Estimated by a model fitted to DFT

- monoclinic HfO2 (P21/c), Ba on Hf's site next to Be on Hf's site: surrogate HSE06 binding energy with pair and constituents neutral 2.59 eV